Surrogate-model predictions for known or invented materials (not first-principles results).

| crystal | space group | case | method | remark | result |
|---|---|---|---|---|---|
| Cs2CuSbBr6 | C2/m | (10-1) surface | ML-DFT-r2SCAN | - | surface energy σ 0.10 J/m² |
| Na4La6IrPd39Ge10 | Pmmm | - | ML-DFT-r2SCAN | - | heat of formation -0.61 eV per atom |
| cubic BeSe(110)/monoclinic ZrSe3(001) | - | - | ML-r2SCAN+rVV10 with HSE06 band edges | - | valence band lineup (BeSe measured from ZrSe3) -0.45 eV |
| In | Fm-3m | dilute Ge solute | ML-DFT-r2SCAN | - | heat of solution ΔH_sol from the pure element 0.75 eV |
| Ba8Er16Co7CuO40 | Pnma, orthorhombic | - | ML-r2SCAN+U+rVV10 | 4f levels left out | estimated E_g 1.81 eV |
| Ca2Mn4SiO11 | C2221 | (100) surface, from the bulk band edges | ML-r2SCAN+U | - | valence band maximum below the vacuum level 5.08 eV |
| ZrIr2 | Cmmm | (201) surface | ML-DFT-r2SCAN | - | surface energy σ 2.47 J/m² |
| Y5FePb3 | P6_3/mcm, hexagonal | - | ML-r2SCAN, from the Fermi surface | - | mean plasma energy ħω_p 1.85 eV |
| cubic FeSi(110) grown on tetragonal InGaAs2(001) [zincblende (100)] | - | - | ML-r2SCAN+rVV10 | this method failed a lab check | work of separation W_sep 1.72 J/m² |
| Sr4SeTe3 | C2/m | - | ML-DFT-r2SCAN | - | average LTC at 300 K excluding isotope scattering, from r2SCAN Boltzmann transport calculations 6.0 W/(m K) |
| amorphous Se58Al22La20 oxide | - | - | ML-r2SCAN+rVV10 | a learned potential made the glass | density (d) 4.39 g cm⁻³ |
| Cs2TlVF6 | R-3m, rhombohedral | - | ML-r2SCAN+U+rVV10 | without LO-TO splitting | ω_max(Γ) 532 cm⁻¹ |